ML estimates for real and hypothetical materials (not simulated directly)

At the ML-r2SCAN+rVV10 on a learned potential's paths level, migration of the titanium vacancy in TiRuS3 in R3c (ion charge: 1, path: the easiest) shows a migration barrier of 1.96 eV.
According to ML-r2SCAN and HSE06, ZnMgSe2 in P3m1 has an electronic permittivity of 5.09.
According to ML-DD-RSH-CAM, RaYAgS3 in C2/m has an estimated band gap of 2.31 eV.
At the ML-DFT (r2SCAN) level, Y3ScV3PO16 in P2_1/c shows an estimated band gap of 3.36 eV.
At the ML-DFT (r2SCAN) level, Li2CoGa in P42/mmc shows a formation energy of -0.10 eV per atom.
At the ML-r2SCAN+rVV10 level, NbN(100) (Fm-3m) with an Ac(110) (Fm-3m) overlayer (remark: this method failed a lab check) shows a work of separation of 1.72 J/m².
According to ML-r2SCAN+rVV10, SrAlSiN3 in Pmn2_1 has a shear modulus of 99 GPa.
At the ML model of a dielectric-dependent hybrid with spin–orbit coupling level, the Ba0.5Sr0.5Hf0.25Ge0.75O3–La0.5Bi0.5ScO3 heterointerface (substrate: Y0.5Bi0.5LuO3(001)) (remark: this method failed a lab check) shows a hole barrier from the first layer into the second of -0.76 eV.